Estimated by a model fitted to DFT

surrogate r2SCAN+rVV10 gives CaSO₄(001) (Cmcm) deposited on SrZn₂P₂(0001) (P3̄m1) an ideal work of separation of 0.37 J m-2.

surrogate r2SCAN+rVV10 predicts that BaAl₂O₄(0001) (P6₃22) deposited on AgCoO₂(0001) (P6₃/mmc) has an ideal work of separation of 1.27 J m-2.